According to ML-r2SCAN+rVV10 with HSE06 band edges, an iron-on-gallium substitution in InGa2As3 [Cc, #9] (remark: further charges may be stable) has an acceptor level (1−/0) above E_v of 0.5 eV. At the ML-r2SCAN with HSE06 band edges level, a silicon antisite on the aluminum site in Na2Al2SiS6 [Cc, #9] (remark: further charges may be stable) shows an acceptor level (1−/0) above E_v of 3.2 eV. According to ML-hybrid DFT (HSE06), a carbon monovacancy in GeH4C7 [I23, #197] (remark: further charges may be stable) has an acceptor level (1−/0) above E_v of 3.3 eV. According to ML-r2SCAN with HSE06 band edges, a nitrogen-on-oxygen substitution in YBiO3 [Pnma, #62] (remark: further charges may be stable) has an acceptor level (1−/0) above E_v of 1.0 eV. At the ML-r2SCAN with HSE06 band edges level, a bismuth monovacancy in Ba3Li3La3Bi2Sb4 [P-1, #2] (remark: further charges may be stable) shows an acceptor level (1−/0) above E_v of 0.9 eV. At the ML-hybrid DFT (HSE06) level, a magnesium monovacancy in MgSi2O5 [P-1, #2] (remark: further charges may be stable) shows an acceptor level (1−/0) above E_v of 1.1 eV. At the ML-r2SCAN with HSE06 band edges level, a lanthanum antisite on the tin site in lanthanum stannate (La2Sn2O7) [C2/m, #12] (remark: further charges may be stable) shows an acceptor level (1−/0) above E_v of 1.4 eV. According to ML-DD-RSH-CAM, F on O's site in ZnF2·H2O [Cmcm] (remark: further charges may be stable) has an acceptor level (1−/0) above E_v of 7.3 eV.